TaHfLaN4 (No. 4), (001)-oriented surface by ML-DFT (r2SCAN) -> surface energy 1.41 J/m2
two-layer AgTlP2Se6 slab by ML-r²SCAN+rVV10 (remark: this method failed a lab check) -> work of separation 0.269 J/m²
Si8Sn4Ge3Te18 (No. 9) by ML-hybrid DFT (HSE06) -> predicted band gap 1.05 eV
single-layer GaTe/AuAl2(111) interface by ML-r²SCAN+rVV10 -> unrelaxed work of separation 0.44 J/m²
Hf6Nb29Tc3GeW (No. 65) by ML-DFT (r2SCAN) -> bulk modulus 173 GPa
Ru2PtO5 (Pmn21) by ML-DFT (r2SCAN) -> predicted band gap 0.00 eV
crystalline IrNi on amorphous HfO2 by ML-DFT (r2SCAN) (remark: a learned potential made the glass) -> unrelaxed work of separation 1.56 J/m²
MgS2 (No. 205) by ML-hybrid DFT (HSE06) -> static permittivity 8.4
PtCaF6 (No. 148), neutral F vacancy defect (Vac_F), F-rich growth conditions by ML-DFT (r2SCAN) -> defect formation energy 3.67 eV
SrAg2Al (P-62m) by ML-DFT (r2SCAN) -> shear modulus 20.7 GPa
Mo(110) in contact with Ta-terminated Ta2N(10−11) by ML-r²SCAN+rVV10 (remark: this method failed a lab check) -> work of separation 4.92 J/m²
β-AlxIn1−xGaO3 (x = 0.5)/β-(InxGa1−x)2O3 (x = 0.125) heterojunction, pseudomorphic on β-Ga2O3(−201) by an ML model of a dielectric-dependent hybrid+SOC (remark: this method failed a lab check) -> hole barrier from the first layer into the second 0.27 eV
Sc7Ag8PrRa16O32 (No. 139), (001)-oriented surface by ML-DFT (r2SCAN) -> surface energy 0.85 J/m2
Lu2OSe2 (No. 129) by ML-DFT (r2SCAN) -> electronic permittivity by r2SCAN 6.90
V44Pa (No. 139), migration of the vanadium interstitial, path: the easiest by ML-r²SCAN on a learned potential's paths -> migration barrier 0.32 eV
a-Al0.5Y0.42Sc0.08O1.206N0.196 by ML-DFT (r2SCAN) (remark: a learned potential made the glass) -> formation energy -3.11 eV/atom